According to ML-r2SCAN+rVV10, the sodium bismuth sulfide NaBi3S4 [No. 221] has a vibrational free energy at 50 K of 21.1 meV/atom.
At the ML-r2SCAN meta-GGA level, AlSc(BO3)2 [No. 148] shows a vibrational free energy at 50 K of 107.2 meV/atom.
According to ML-r2SCAN+rVV10, the tin rhenium chloride SnReCl6 [No. 147] has a vibrational free energy at 50 K of 29.9 meV/atom.
According to ML-r2SCAN meta-GGA, Zn3Se2S [No. 71] has a vibrational free energy at 50 K of 25.7 meV/atom.
At the ML-r2SCAN+U level, SrVAs2PO10 [No. 43] shows a vibrational free energy at 50 K of 82.6 meV/atom.
At the ML-r2SCAN meta-GGA level, KAsP2S6 [No. 4] shows a vibrational free energy at 50 K of 44.7 meV/atom.
According to ML-r2SCAN meta-GGA, Pr2Sn2O7 [Fd-3m] has a vibrational free energy at 50 K of 62.0 meV/atom.
At the ML-r2SCAN meta-GGA level, the strontium niobium oxide Sr4Nb2O9 [No. 176] shows a vibrational free energy at 50 K of 57.1 meV/atom.